Estimated by a model fitted to DFT

## 4H-SiC, Al substituting for C paired with a single Li interstitial at nearest-neighbour distance
ML-HSE06 results
binding energy at E_F = mid-gap: 1.05 eV

## c-Si, complex of a single Na interstitial and the Co_i defect at nearest-neighbour separation
surrogate HSE06 results
pair binding energy for a Fermi level at the valence band's top: -0.28 eV